However they are worded, all statements below give machine-learned estimates of the named method's results, not calculations or measurements. Some random noise has been added.

The ML-r2SCAN data give the relaxed work of separation (impurity left on the energetically preferred surface) for an overlayer of Mo(110) on CaO(110) (rock salt structure) with F impurities at 6.2e14 cm⁻² at the buried interface (remark: not checked against measurements) as 1.57 J/m2.
The impurity-modified work of separation that ML-r2SCAN assigns to W(110) on N-ended tungsten carbide-type TaN(10-12) with 0.33 ML of B trapped beneath the film (remark: not checked against measurements) is 3.00 J/m².
For a system consisting of Rh(001)/Sc2O3(110) (bixbyite structure) with a sheet density of 7.3e14 S atoms per cm² between film and substrate (remark: this method failed a lab check: a work of adhesion's change between two substrates), the ML-r2SCAN+rVV10 work of separation after relaxation is about 0.7 J/m².
Within ML-r2SCAN, the relaxed work of separation for the Al3Sc(111)/B-ended aluminium diboride-type HfB2(0001) stack with O at 1/3 monolayer coverage between the layers (remark: not checked against measurements) comes to 2.0 J/m2.
Density functional theory with ML-r2SCAN+rVV10 puts the relaxed separation energy per unit area for a film of Mo(110) on N-ended Ta2N(11-21) (ε-Fe2N structure) with 6.9 atoms/nm² of H at the interface (remark: this method has passed no lab check, and failed one on pairs that react) at 2.8 J/m2.
Going by ML-r2SCAN+rVV10, the relaxed film-substrate work of separation for the interface between Ta(110) and MgO(110) (rock salt structure) containing 0.55 ML of O (remark: this method failed a lab check: a work of adhesion's change between two substrates) should be 1.84 J/m².
According to ML-r2SCAN, the relaxed separation work for Cu(111)/fluorite-type SrF2(110) with Cr at 3.2 atoms per nm² between film and substrate (remark: not checked against measurements) equals 1.1 J/m².
The ML-r2SCAN work of separation for Cd(0001) bonded to B-ended CuAl2-type Mo2B(001) with C at 0.87 monolayer coverage in between (remark: not checked against measurements) is about 0.3 J/m².
The predicted interfacial work of separation for a layer of TiAl(101) on a substrate of Al-ended V2AlC(0001) (211 MAX structure) with 1.1e15 atoms/cm² of O sandwiched between them (remark: not checked against measurements), using ML-r2SCAN, is 0.7 J/m².
In ML-r2SCAN+rVV10, the relaxed separation work associated with IrO2(110) (rutile structure) covered first with 4.2e14 atoms/cm² of S and then with Cu3Au(111) (remark: this method has passed no lab check, and failed one on pairs that react) is 1.63 J/m2.
As for Nb(110)/Ti-ended Ti2AlN(0001) (211 MAX structure) with a sheet density of 2.6e14 B atoms per cm² between film and substrate (remark: not checked against measurements), the relaxed interfacial work of separation with ML-r2SCAN comes out at 4.8 J/m2.
With exchange and correlation described by ML-r2SCAN, the relaxed separation work for sinoite-type Si2N2O(110) coated with Pd(111), with S impurities at 1.2e15 cm⁻² at the boundary (remark: not checked against measurements) is 1.01 J/m².
Next is an interface holding O impurities at 8.8e14 cm⁻² between Li(110) and B-ended aluminium diboride-type TiB2(0001) (remark: not checked against measurements), where ML-r2SCAN puts the relaxed adhesion energy (work per area to split the interface, minimized over which surface keeps the impurity) at 0.0 J/m2.
For Au(111) on TiSi(001) (FeB structure) with 12.7 atoms of Al per square nanometre trapped beneath the film (remark: not checked against measurements), the work of separation at the ML-r2SCAN level of theory is 1.53 J/m2.
The ML-r2SCAN+rVV10 relaxed separation energy per unit area for the Al(111)-on-CrB-type TaB(101) interface carrying Cl at 0.82 monolayer coverage (remark: this method has passed no lab check, and failed one on pairs that react) is 0.9 J/m².
In the ML-r2SCAN description of V(110) on Ti5Si3(10-10) (Mn5Si3 structure) with 2.6 atoms/nm² of F where the two meet (remark: not checked against measurements), the interfacial work of separation (both surfaces relaxed, impurity retained by the one that binds it more strongly) is 3.5 J/m².
Density functional theory with ML-r2SCAN+rVV10 puts the relaxed work of separation (cost per unit area of detaching the film, with the impurity on the more favourable face) for rock salt-type TiN(001) covered first with Cl at 1/3 monolayer coverage and then with Sn(100) (remark: this method has passed no lab check, and failed one on pairs that react) at 0.3 J/m2.
